Estimates, from a fitted model

ML-estimated modulus of rigidity [GPa]:
B3Pd is 96
Ti3O4 is 95
RbEuSbO4 is 35.6
Mg0.93Mn0.07O2H2 (P-3m1, no. 164) is 36.3
SrLi2Cd2Ge2 is 28.1
Sm2BaAl2O7 is 99
P2Te3 is 17.2
Ba5Ni17Ge8 is 29.8
Eu3Al2Ge3O12 is 72
Mg2Si0.49Sn0.5Bi0.0075As0.0025 is 39.6
Fe0.76Mn0.24 is 82
Be3As2 (beryllium arsenide) is 55
NiIn2 is 39.7
YGe3Ir is 48.7
GdB2 (gadolinium diboride) is 127
Al0.8Co6.32Ru0.044W0.836 is 99
Ba2AlNbS6 is 27.8
Sr3Al2Ge3S12 is 23.3
VH (vanadium monohydride) is 81
NaSnGe (Imm2, no. 44) is 15.7
Ti2Si is 99
Mn2WO6 is 78
P6222 SbSn2 is 23.4
CdP is 30.4
CrSeNi is 40.7
Na4Zn2Fe5O11 is 35.3
Li4Zn3Ge6PbO19 is 40.7
LuCr3O6 is 104
Ba2Si0.44Mo0.495Mn0.055Bi0.01 is 8.0
CrIrV is 106
MnSi2 (manganese disilicide) is 119
TiZnSb2Pd2 is 38.4